However they are worded, all statements below give machine-learned estimates of the named method's results, not calculations or measurements. Some random noise has been added.

Note on substitutional Sn on the Si site at the junction of Sc3In (relaxed from COD 2310365) and Si(110) (remark: an idealized interface): interfacial dopant segregation energy with ML-estimated r2SCAN is -0.4 eV.
Modelling a single Cl interstitial at the buried interface of Ti2Cu3 (relaxed from COD 1525232)-covered Ge(001) (remark: an idealized interface) with ML-estimated r2SCAN, one finds that the segregation energy per atom (most stable interface position minus a position inside the semiconductor) is -3.6 eV.
The value we adopt for the ML-estimated r2SCAN dopant segregation energy of interstitial Nb at the interface that Ge(110) forms with Zr5Si3 (remark: an idealized interface) is -3.4 eV.
The short answer is that the ML-estimated r2SCAN segregation energy (best interface site versus semiconductor bulk, negative values favour pile-up) for the Fe_i defect in the interfacial region of PtGe2/Si(001) (remark: an idealized interface) is -2.1 eV.
For the Ru interstitial at the buried interface of Be (hcp)-covered Si(110) (remark: an idealized interface), the segregation energy (minimum dopant energy over interface sites minus its energy within the semiconductor) at the ML-estimated r2SCAN level of theory is about -2.2 eV.
Our ML-estimated r2SCAN estimate of the best-site segregation energy (interface minus semiconductor interior) for Bi on a host lattice site at the interface of Si(001) with an overlayer of RuO2 (remark: an idealized interface) is -1.7 eV.
Q: What is the ML-estimated r2SCAN bulk-to-interface segregation energy for substitutional Ge on the Si site at the HfGe2 (C49)/Si(001) interface (remark: an idealized interface)? A: 0.1 eV.
The ML-estimated r2SCAN interface segregation energy (lowest-energy interface site minus semiconductor bulk site) for a substitutional C atom at the buried interface of HfRh-covered Si(111) (remark: an idealized interface) is -0.57 eV.
Going by ML-estimated r2SCAN, the dopant segregation energy (best interface site relative to the semiconductor interior, negative if the interface is preferred) for the Ru/Ge(110) interface with the H_i defect (remark: an idealized interface) should be about -1.4 eV.
Estimated segregation energy per dopant atom for the S_Ge substitutional defect at the plane of contact between ZrVSi and Ge(110) (remark: an idealized interface) (ML-estimated r2SCAN): about -3.9 eV.
For an interstitial Ti atom at the buried interface of V2C-covered Si(001) (remark: an idealized interface), the segregation energy (final minus initial energy as the dopant leaves the semiconductor interior for the best interface site) at the ML-estimated r2SCAN level of theory is about -2.01 eV.
With exchange and correlation described by ML-estimated r2SCAN, the segregation energy (dopant energy at the best interface site minus that inside the semiconductor) for C at an interstitial site at the Mo3Ga/Si(111) interface (remark: an idealized interface) is about -2.12 eV.
Here the dopant segregation energy for the N_i defect at the interface of Si(001) with an overlayer of Os (remark: an idealized interface) is given by ML-estimated r2SCAN as -2.15 eV.
